ML estimates for materials that may not exist (not first-principles results):

We ran ML-r2SCAN+rVV10 shifted to the HSE06 gap on RbMnP in P4/nmm, #129 and found that its n(0) is 2.67.
We ran ML-r2SCAN shifted to the HSE06 gap on calcium hydroxybromide (Ca(OH)Br) in P6₃mc, #186 and found that its n(0) is 1.73.
When Ge22H24N2O6 in P-1 is calculated with ML-r2SCAN+rVV10 shifted to the HSE06 gap, the n(0) is 2.29.
When Cs₂RbLaBr₆ in P2₁/c, #14 is calculated with ML-r2SCAN+rVV10 shifted to the HSE06 gap, the n(0) is 1.67.
When BiGeTaO₆ in P312, #149 is calculated with ML-r2SCAN shifted to the HSE06 gap, the n(0) is 2.19.
We ran ML-r2SCAN shifted to the HSE06 gap on RbVO₂(HAsO₄) in Pbca, #61 and found that its n(0) is 1.81.
We ran ML-r2SCAN+rVV10 shifted to the HSE06 gap on NaLiSn2N2 in Cm and found that its n(0) is 2.66.
When Cs2Rb3CuSe2 in R-3m is calculated with ML-r2SCAN+rVV10 shifted to the HSE06 gap, the n(0) is 1.98.
We ran ML-r2SCAN+U+rVV10 shifted to the HSE06 gap on Mn5Sn3Cl12F8 in P2/c and found that its n(0) is 1.79.
When KBrF in I4/mmm, #139 is calculated with ML-r2SCAN+rVV10 shifted to the HSE06 gap, the n(0) is 1.73.
When LiAtCl₄ in I4/mcm, #140 is calculated with ML-r2SCAN+rVV10 shifted to the HSE06 gap, the n(0) is 2.10.
When ScAs₃O₉ in Cc, #9 is calculated with ML-r2SCAN shifted to the HSE06 gap, the n(0) is 1.71.
We ran ML-r2SCAN+U shifted to the HSE06 gap on TlGa2F9 in C2/m and found that its n(0) is 1.503.
When Sr₈AgBi₅ in I-4, #82 is calculated with ML-r2SCAN shifted to the HSE06 gap+SOC, the n(0) is 3.56.
We ran ML-r2SCAN shifted to the HSE06 gap on lithium gallium ditelluride (LiGaTe₂) in P4₁2₁2, #92 and found that its n(0) is 2.62.
We ran ML-r2SCAN shifted to the HSE06 gap on In₇CoBi₁₆Rh₈O₄₈ in P2₁/c, #14 and found that its n(0) is 2.54.
When Na₃La(BO₃)₂ in P2₁/c, #14 is calculated with ML-r2SCAN shifted to the HSE06 gap, the n(0) is 1.65.
We ran ML-r2SCAN shifted to the HSE06 gap on Tl₂CaHgF₆ in P-1, #2 and found that its n(0) is 1.75.
We ran ML-r2SCAN+U shifted to the HSE06 gap on Ca₂V₅O₈(AsO₄)₄ in Cm, #8 and found that its n(0) is 2.03.
When Sr4Li3Nb3O13 in P-1 is calculated with ML-r2SCAN shifted to the HSE06 gap, the n(0) is 2.00.
When Bi4Ta2O11 in P-1 is calculated with ML-r2SCAN shifted to the HSE06 gap, the n(0) is 2.30.
We ran ML-r2SCAN shifted to the HSE06 gap on zinc monouranate (ZnUO₄) in Cmmm, #65 and found that its n(0) is 2.16.
When Cd₃GaSbSe₂S in Pmm2, #25 is calculated with ML-r2SCAN+rVV10 shifted to the HSE06 gap, the n(0) is 2.78.
We ran ML-r2SCAN shifted to the HSE06 gap on BaTaNbO₆ in Pbam, #55 and found that its n(0) is 2.06.